Estimates for ideal, clean interfaces

1. P6/mmm YB2(11-20) on R-3m CuAlO2(01-12): surrogate r²SCAN+rVV10 (remark: this method failed a lab check: work of separation) interface separation energy 1.34 J m⁻²
2. I4/mcm W5Si3(110) on P-4m2 AlInP2(112) [zincblende (110)]: surrogate r²SCAN+rVV10 (remark: this method failed a lab check: work of separation) interface separation energy 2.44 J m⁻²
3. Os(0001)/BeAl2O4(100) interface: surrogate r²SCAN+rVV10 (remark: this method failed a lab check: a work of adhesion's change between two substrates) work of interfacial separation per unit area 1.57 J m⁻²
4. L12 HfIr3(100) on top of cubic GaAs(100): surrogate r²SCAN+rVV10 (remark: this method failed a lab check: work of separation) interface separation energy 4.08 J m⁻²
5. hexagonal Ti2InN(0001) on top of hexagonal Hf3Al3C5(0001): surrogate r²SCAN+rVV10 interface separation energy 3.57 J m⁻²
6. hexagonal Pm(0001) on top of tetragonal CrO2(110): surrogate r²SCAN+rVV10 interface separation energy 3.83 J m⁻²
7. antifluorite Ir2P(111) on top of rhombohedral PdCoO2(01-12): surrogate r²SCAN+rVV10 interface separation energy 2.16 J m⁻²
8. rhombohedral BaSnF6(10-10) on top of hexagonal AlN(11-20): surrogate r²SCAN+rVV10 interface separation energy 2 J m⁻²
9. Pm-3m NdZn(111) on Im-3m Li(111): surrogate r²SCAN+rVV10 interface separation energy 1.68 J m⁻²
10. cubic LaRu2(100) on top of orthorhombic Bi2S3(100): surrogate r²SCAN+rVV10 (remark: this method failed a lab check: work of separation) interface separation energy 1.9 J m⁻²
11. Ba(110)/Ti-terminated Ti3SiC2(0001) interface: surrogate r²SCAN+rVV10 (remark: this method has passed no lab check, and failed one on pairs that react) work of interfacial separation per unit area 1.69 J m⁻²
12. tetragonal SrWO4(101) on top of antifluorite Li2O(111): surrogate r²SCAN+rVV10 interface separation energy 0.58 J m⁻²
13. cubic MgPd(100) on top of cubic SrTiO3(100): surrogate r²SCAN+rVV10 (remark: this method failed a lab check: work of separation) interface separation energy 1.46 J m⁻²
14. Pm-3m HoTl(100) on Pm-3m TbHg(111): surrogate r²SCAN+rVV10 interface separation energy 2.56 J m⁻²
15. Fm-3m LaTe(100) on P4/mmm FePt(101): surrogate r²SCAN+rVV10 interface separation energy 2 J m⁻²
16. L12 CuAu3(100) on top of bcc Ta(110): surrogate r²SCAN+rVV10 interface separation energy 4.47 J m⁻²